Estimated by a model fitted to DFT

- ordered Hf$_{0.5}$Zr$_{0.5}$O$_2$ in Pc, scandium-cobalt pair (Sc$_{Hf}$–Co$_{i}$), ordered mixed crystal: ML-predicted HSE06 binding energy for Fermi level in the middle of the gap (isolated defects minus complex) 0.57 eV
- zinc-blende Si$_{0.5}$Ge$_{0.5}$, oxygen-phosphorus pair (O$_{Si}$–P$_{Si}$), ordered mixed crystal: ML-HSE06 binding energy for Fermi level at the valence band maximum (isolated defects minus complex) -0.19 eV
- diamond-cubic germanium in Fd$\bar{3}$m, tellurium-hydrogen pair (Te$_{Ge}$–H$_{i}$): estimated HSE06 binding energy for Fermi level in the middle of the gap (isolated defects minus complex) 1.16 eV
- rutile germanium(IV) oxide, tin-fluorine pair (Sn$_{Ge}$–F$_{i}$): estimated HSE06 (remark: shallow levels aren't counted) (-/0) charge transition level below the CBM 2.71 eV
- bulk 2H-moly disulfide, interstitial hydrogen (H$_{i}$) diffusion, +1 charge state: surrogate r²SCAN migration barrier 0.55 eV
- rhombohedral lanthanum aluminium oxide in R$\bar{3}$c, iron-oxygen pair (Fe$_{Al}$–O$_{Al}$): ML-estimated HSE06 binding energy for Fe$_{Al}$[+] + O$_{Al}$[2+] -> (Fe$_{Al}$–O$_{Al}$)[3+] (isolated defects minus complex) -0.08 eV
- fluorite ceric oxide, aluminum-aluminum pair (Al$_{Ce}$–Al$_{Ce}$): surrogate HSE06 binding energy for Al$_{Ce}$[0] + Al$_{Ce}$[0] -> (Al$_{Ce}$–Al$_{Ce}$)[0] (isolated defects minus complex) 1.2 eV
- 4H-carborundum, scandium-copper pair (Sc$_{Si}$–Cu$_{i}$): ML-estimated HSE06 binding energy for Fermi level at the valence band maximum (isolated defects minus complex) 0.77 eV
- beta-gallium sesquioxide in C2/m, chlorine-yttrium pair (Cl$_{O}$–Y$_{Ga}$): surrogate HSE06 binding energy for neutral pair from neutral constituents (isolated defects minus complex) -0.15 eV
- c-diindium trioxide, yttrium-oxygen pair (Y$_{In}$–O$_{i}$): ML-estimated HSE06 (remark: shallow levels aren't counted) (+/2+) charge transition level above the VBM 0.67 eV
- polar orthorhombic hafnium(IV) oxide, vacancy-mediated nickel diffusion on the hafnium sublattice, +2 charge state: ML-estimated r²SCAN migration barrier 3.01 eV
- cubic Y2O3 in Ia-3, Nb on Y's site next to interstitial N: ML-HSE06 (remark: shallow levels aren't counted) (-/0) charge transition level above the VBM 3.7 eV
- α-quartz silicon(IV) oxide in P3$_2$21, aluminum-iron pair (Al$_{Si}$–Fe$_{i}$): ML-estimated HSE06 binding energy for Al$_{Si}$[-] + Fe$_{i}$[2+] -> (Al$_{Si}$–Fe$_{i}$)[+] (isolated defects minus complex) 2.94 eV
- monoclinic zirconium(IV) oxide in P2$_1$/c, boron-scandium pair (B$_{Zr}$–Sc$_{Zr}$): ML-HSE06 (remark: shallow levels aren't counted) (2-/0) charge transition level below the CBM 3.87 eV
- zinc-blende gallium monoarsenide, vacancy-mediated barium diffusion on the gallium sublattice, -4 charge state: estimated r²SCAN migration barrier 2.37 eV
- rutile titanium(IV) oxide, interstitial nickel (Ni$_{i}$) diffusion, neutral: estimated r²SCAN migration barrier 0.66 eV
- A-type lanthanum sesquioxide, tantalum-lithium pair (Ta$_{La}$–Li$_{i}$): estimated HSE06 binding energy for neutral pair from neutral constituents (isolated defects minus complex) 0.57 eV
- rock-salt magnesium monoxide, interstitial rhenium (Re$_{i}$) diffusion, neutral: ML-predicted r²SCAN migration barrier 0.9 eV
- Cu$_2$O (red copper oxide) in Pn$\bar{3}$m, oxygen-phosphorus pair (O$_{Cu}$–P$_{Cu}$): ML-estimated HSE06 (remark: shallow levels aren't counted) (-/0) charge transition level below the CBM 0.44 eV
- hexagonal boron nitride, selenium-fluorine pair (Se$_{N}$–F$_{i}$): estimated HSE06 binding energy for Se$_{N}$[+] + F$_{i}$[+] -> (Se$_{N}$–F$_{i}$)[2+] (isolated defects minus complex) -0.5 eV
- hafnon (hafnium(IV) silicate), lanthanum-scandium pair (La$_{Hf}$–Sc$_{Si}$): estimated HSE06 (remark: shallow levels aren't counted) (0/+) charge transition level above the VBM 0.44 eV
- zinc-blende ZnS in F-43m, Be on Zn's site next to Cu on Zn's site: ML-estimated HSE06 binding energy for Be$_{Zn}$[0] + Cu$_{Zn}$[-] -> (Be$_{Zn}$–Cu$_{Zn}$)[-] (isolated defects minus complex) 0.08 eV
- TaC in Fm-3m, Ni migration by the vacancy mechanism, rock-salt, on C's site, paired with a vacancy of C: ML-r²SCAN migration barrier 4.1 eV
- ZnSe in F-43m, Ba migration by the interstitial mechanism, zinc-blende, charge +2: ML-predicted HSE06 migration barrier 1.22 eV